Calculated results with some random noise added

At the approximate HSE06 level, the C_O-W_Hf complex in HfZrO4 (Pc) (an ordered alloy) shows a -1/-2 level relative to the VBM of 4.83 eV.
According to approximate HSE06, the nearest-neighbour pair of La at a site normally held by Hf and the W-on-Hf substitution in monoclinic HfO2 (P21/c) has a stabilization energy of the pair in La_Hf(-1) + W_Hf(0) → La_Hf–W_Hf(-1) of 0.35 eV.